Within ML-r²SCAN+D3, amorphous gallium-germanium-silicon-tellurium (10 at.% Ga, 27 at.% Ge, 10 at.% Si and 53 at.% Te) (remark: a learned potential made the glass) is found to have a formation energy of 0.0 eV/atom.
Within ML-r²SCAN+rVV10, CH4AgN3 (space group P21/c) is found to have a formation energy of -0.1 eV/atom.
Within ML-r²SCAN+rVV10, Ag(111) in contact with rock salt-type BaO(001) (remark: this method failed a lab check) is found to have a work of separation of 0.6 J/m².
Within ML-r2SCAN, LiCoH4(11-1) (space group P21/c) is found to have an ionization potential of 4.7 eV.